Calculated results with some random noise added

wurtzite GaN, 1NN complex of the In-on-Ga substitution with Li occupying one Ga site by approximate HSE06 => fixed-charge binding energy for In_Ga(0) + Li_Ga(+1) → In_Ga–Li_Ga(+1) -0.08 eV
monoclinic ZrO2 (P21/c), Mg atom occupying a Zr site paired with a N atom occupying an O site by approximate HSE06 (remark: Mg_Zr–N_O(+5) has rearranged away from the named sites; Mg_Zr–N_O(+5) may not be converged) => transition level below conduction band (+5/+3) 3.66 eV